Approximate values from a learned model for known or invented materials (not first-principles results):

With ML-r2SCAN shifted to the HSE06 gap, we obtain for Ba3ZnHfWO9 (space group P63mc) an ideal solar cell efficiency η (thickness L = 0.5 μm, direct absorption) of 0.0 %.